Source of all values: a machine-learned model estimating the named method's output, not calculations or measurements. Some random noise has been added.

System: one Br atom in place of a host C atom and a single Cd atom replacing C in adjacent positions in the diamond lattice; functional: estimated HSE06; defect-pair binding energy (all species neutral, positive for attraction): 4.5 eV.
Property: binding energy (neutral pair relative to its separate neutral parts, positive if bound); system: the C-on-Zn substitution immediately neighbouring As substituting for S in ZnS (F-43m); estimated HSE06 value: 4.6 eV.
Our estimated HSE06 estimate of the pairing energy (isolated neutral defects minus neutral pair, positive if bound) for the 1NN complex of the C-on-O substitution with the S interstitial in HfZrO4 is 2.59 eV.
The estimated HSE06 result for the binding energy (energy released when two neutral defects form a neutral pair) of a defect pair in bixbyite Y2O3 with an extra Au atom between lattice sites next to N at a site normally held by O is 1.9 eV.
Property: defect-pair binding energy; system: the nearest-neighbour configuration of Ni substituting for Mo and a single Cl atom replacing Se in monolayer MoSe2 (remark: all defects neutral); estimated HSE06 value: about 2.4 eV.
The association energy (energy released on pairing, with all species neutral) obtained with estimated HSE06 for a pair of adjacent defects in rock-salt MgO comprising substitutional N on the O site and the C_O substitutional defect is -0.2 eV.
If you need the neutral complex binding energy for interstitial Mn as a nearest neighbour of an interstitial Ni atom in HfO2 (Pca21), estimated HSE06 gives 0.5 eV.
When the nearest-neighbour configuration of Ni substituting for Cd and one Zr atom in an interstitial position in CdTe (F-43m) is treated with estimated HSE06, the pairing energy (isolated neutral defects minus neutral pair, positive if bound) is 2.14 eV.
The estimated HSE06 data give the pairwise binding energy for a defect pair in ZnO (P63mc) with the Sn_Zn substitutional defect next to the Nb_i defect (remark: all defects neutral) as 0.05 eV.
For a system consisting of In on the Mg sublattice in the first coordination shell of a single Ti atom replacing Mg in MgO (remark: all defects neutral), the estimated HSE06 pairwise binding energy is 0.94 eV.
Estimated HSE06 predicts the pair dissociation energy (energy needed to split the neutral pair into isolated neutral defects) for Ru at a site normally held by Si with Ag at a site normally held by Si as its nearest neighbour in hafnon, HfSiO4 to be 1.33 eV.
The predicted pair stabilization energy (energy saved by combining two neutral defects into a neutral complex) for an extra Sc atom between lattice sites in the first coordination shell of P substituting for Sn in SnO, using estimated HSE06, is about 0.6 eV.
For a vacancy on the S sublattice immediately neighbouring the Pt-on-Mo substitution in monolayer MoS2 (remark: all defects neutral), the pairwise binding energy at the estimated HSE06 level of theory is 2.7 eV.
At the estimated HSE06 level, the defect-defect binding energy for a pair of adjacent defects in InGaAs2 comprising substitutional C on the As site and the Pd interstitial (remark: all defects neutral) is 0.42 eV.
